Estimates for ideal, clean interfaces

Pm-3n Nb3Au(111) on P63/mmc Ti(0001) by surrogate r2SCAN+rVV10 -> interface separation energy 4.21 J m-2
P-3m1 Ti2O(01-11)/Pnma PdGe(011) junction by surrogate r2SCAN+rVV10 -> interface separation energy 2.55 J m-2